{"formula": "interface of MgSSe (56.25% Se) with AlGaAs (56.25% Al), (001) orientation, at the in-plane lattice constant of GaAs", "xc": "ML-HSE06 with spin–orbit coupling", "remark": "this method failed a lab check", "valence band offset (MgS0.4375Se0.5625 relative to Al0.5625Ga0.4375As) [eV]": -1.83}